{"formula": "rhombohedral KNi₂Se₃", "sg": "R3̄m", "case": "absolute temperature 300 K", "xc": "ML-DFT-r2SCAN", "κL (isotopically pure) [W/mK]": 2.98}